ML-r2SCAN shifted to the HSE06 gap predicts that PuBeF6 [P-1] has a 589 nm absorption coefficient due to k-conserving transitions of 0 per μm. ML-r2SCAN+rVV10 shifted to the HSE06 gap gives Sn3Se2Br2 [C2/m] a 589 nm absorption coefficient due to k-conserving transitions of 16 per μm. ML-r2SCAN shifted to the HSE06 gap gives TeSb3P6O24 [R3] a 589 nm absorption coefficient due to k-conserving transitions of 0 per μm. ML-r2SCAN+rVV10 shifted to the HSE06 gap gives Y3SBr7 [P3m1] a 589 nm absorption coefficient due to k-conserving transitions of 0 per μm. ML-r2SCAN+U shifted to the HSE06 gap predicts that Be6AgBiAs8N24 [Pm] has a 589 nm absorption coefficient due to k-conserving transitions of 0 per μm. ML-r2SCAN shifted to the HSE06 gap gives NaCaCoH6 [F-43m] a 589 nm absorption coefficient due to k-conserving transitions of 0 per μm. ML-r2SCAN+rVV10 shifted to the HSE06 gap predicts that CsNaYCl5 [C2/c] has a 589 nm absorption coefficient due to k-conserving transitions of 0 per μm. ML-r2SCAN+rVV10 shifted to the HSE06 gap predicts that HgAgTlCl6 [C2] has a 589 nm absorption coefficient due to k-conserving transitions of 1 per μm. ML-r2SCAN shifted to the HSE06 gap + SOC gives InPrSrS4 [Pnma] a 589 nm absorption coefficient due to k-conserving transitions of 0 per μm. ML-r2SCAN+rVV10 shifted to the HSE06 gap predicts that S15H9F5N2Cl [P-1] has a 589 nm absorption coefficient due to k-conserving transitions of 0 per μm. ML-r2SCAN shifted to the HSE06 gap predicts that ZnPuF6 [P-1] has a 589 nm absorption coefficient due to k-conserving transitions of 0 per μm. ML-r2SCAN shifted to the HSE06 gap + SOC gives Cd5BaTe6 [C2/m] a 589 nm absorption coefficient due to k-conserving transitions of 11 per μm. ML-r2SCAN+rVV10 shifted to the HSE06 gap gives C8H12N2O4 [P-1] a 589 nm absorption coefficient due to k-conserving transitions of 0 per μm. ML-r2SCAN shifted to the HSE06 gap predicts that Fe6USr4Na3O17 [I4/mmm] has a 589 nm absorption coefficient due to k-conserving transitions of 0 per μm. ML-r2SCAN+rVV10 shifted to the HSE06 gap gives Mg4Cd2TeSe4S [Cc] a 589 nm absorption coefficient due to k-conserving transitions of 0 per μm. ML-r2SCAN+rVV10 shifted to the HSE06 gap predicts that Si13H12N2O4S2 [P-1] has a 589 nm absorption coefficient due to k-conserving transitions of 0 per μm. ML-r2SCAN shifted to the HSE06 gap predicts that IrCuF6 [C2] has a 589 nm absorption coefficient due to k-conserving transitions of 9 per μm. ML-r2SCAN shifted to the HSE06 gap gives InYBaSe4 [P2_1/c] a 589 nm absorption coefficient due to k-conserving transitions of 0 per μm. ML-r2SCAN shifted to the HSE06 gap gives EuAl2As2O7 [R32] a 589 nm absorption coefficient due to k-conserving transitions of 0 per μm. ML-r2SCAN shifted to the HSE06 gap gives Sr3Zn3Fe4SiSnS16 [P21] a 589 nm absorption coefficient due to k-conserving transitions of 0 per μm. ML-r2SCAN shifted to the HSE06 gap gives SnCd4ZnCa2SrTe9 [C2/c] a 589 nm absorption coefficient due to k-conserving transitions of 1 per μm. ML-r2SCAN+rVV10 shifted to the HSE06 gap predicts that TiZr2PbO8 [P2] has a 589 nm absorption coefficient due to k-conserving transitions of 0 per μm. ML-r2SCAN shifted to the HSE06 gap + SOC gives AuAcO2 [R-3m] a 589 nm absorption coefficient due to k-conserving transitions of 0 per μm. ML-r2SCAN shifted to the HSE06 gap predicts that Ba2BiB2O6Cl [P2_1/m] has a 589 nm absorption coefficient due to k-conserving transitions of 0 per μm. ML-r2SCAN+rVV10 shifted to the HSE06 gap gives Zn4Na4RbCs3Se8 [Cmme] a 589 nm absorption coefficient due to k-conserving transitions of 0 per μm. ML-r2SCAN+rVV10 shifted to the HSE06 gap predicts that AgLaCsFrF6 [P1] has a 589 nm absorption coefficient due to k-conserving transitions of 0 per μm. ML-r2SCAN+rVV10 shifted to the HSE06 gap predicts that SnPbP4N8 [Pna2_1] has a 589 nm absorption coefficient due to k-conserving transitions of 0 per μm. ML-r2SCAN+rVV10 shifted to the HSE06 gap predicts that RhLaI6 [C2] has a 589 nm absorption coefficient due to k-conserving transitions of 0 per μm. ML-r2SCAN+rVV10 shifted to the HSE06 gap gives Bi13Ag3Te16S5 [P2_1/m] a 589 nm absorption coefficient due to k-conserving transitions of 53 per μm. ML-r2SCAN shifted to the HSE06 gap predicts that Ca7Ba2GeC8O27 [R32] has a 589 nm absorption coefficient due to k-conserving transitions of 0 per μm. ML-r2SCAN+rVV10 shifted to the HSE06 gap gives Ge15H11AgO [P-1] a 589 nm absorption coefficient due to k-conserving transitions of 6 per μm. ML-r2SCAN shifted to the HSE06 gap gives NaCa3RuO6 [R-3c] a 589 nm absorption coefficient due to k-conserving transitions of 0 per μm.